Estimated by a model fitted to DFT

| Crystal | Space group | Case | Method | Remark | Result |
|---|---|---|---|---|---|
| monoclinic HfO2 | P21/c | Sn on Hf's site next to interstitial N | ML-predicted HSE06 | shallow levels aren't counted | (2+/+) level relative to the valence band maximum 2.04 eV |
| beta-gallium oxide | - | Ni_i-Sr_Ga associate | ML-estimated HSE06 | shallow levels aren't counted | (2+/+) level relative to the valence band maximum 0.27 eV |
| zinc-blende CdTe | F-43m | Br on Te's site next to a vacancy of Te | estimated HSE06 | shallow levels aren't counted | (3+/+) level relative to the valence band maximum 0.81 eV |
| monoclinic zirconia | - | Na_i-B_Zr associate | ML-estimated HSE06 | shallow levels aren't counted | (2+/+) level relative to the valence band maximum 0.49 eV |
| wurtzite gallium nitride | - | F_N-Cu_Ga associate | estimated HSE06 | shallow levels aren't counted | (+/0) level relative to the valence band maximum 0.72 eV |
| rutile titanium dioxide | - | V_Ti-Ag_Ti associate | ML-predicted HSE06 | shallow levels aren't counted | (5-/7-) level relative to the valence band maximum 1.57 eV |
| zincblende gallium arsenide | - | Mn_Ga-Hf_Ga associate | ML-predicted HSE06 | shallow levels aren't counted | (+/0) level relative to the valence band maximum 0.13 eV |
| 4H-silicon carbide | - | P_Si-N_Si associate | surrogate HSE06 | shallow levels aren't counted | (2+/+) level relative to the valence band maximum 1.31 eV |
| IGZO (InGaZnO4) | P2/m | I_O-As_In associate, ordered alloy | surrogate HSE06 | shallow levels aren't counted | (3+/+) level relative to the valence band maximum 1.97 eV |
| theta-alumina | - | Zn_Al-C_O associate | ML-predicted HSE06 | shallow levels aren't counted | (3+/2+) level relative to the valence band maximum 2.37 eV |
| hexagonal lanthanum oxide | P-3m1 | C_i-Lu_La associate | estimated HSE06 | shallow levels aren't counted | (4+/2+) level relative to the valence band maximum 2.9 eV |
| diamond cubic silicon | - | complex formed by vanadium at an interstitial site and Cl at an interstitial site | surrogate HSE06 | shallow levels aren't counted | (2+/+) level relative to the valence band maximum 0.43 eV |
| α-quartz SiO2 | P3221 | F on O's site next to Na on Si's site | surrogate HSE06 | shallow levels aren't counted | (-/2-) level relative to the valence band maximum 3.61 eV |
| ordered Hf0.5Zr0.5O2 | Pc | Cd_Zr-Cd_Zr associate, ordered alloy | ML-estimated HSE06 | shallow levels aren't counted | (0/-) level relative to the valence band maximum 1.04 eV |
| wurtzite zinc oxide | P63mc | Te_O-Cu_Zn associate | surrogate HSE06 | shallow levels aren't counted | (+/0) level relative to the valence band maximum 0.79 eV |
| calcium fluoride (CaF2) | Fm-3m | Sc_Ca-Ga_Ca associate | ML-HSE06 | shallow levels aren't counted | (-/2-) level relative to the valence band maximum 8.73 eV |